A fitted model's guesses (not calculations):

ML-DFT-r2SCAN run on Hf2Zr4Mo3C3 in P21/m finished: formation enthalpy = -0.5 eV/atom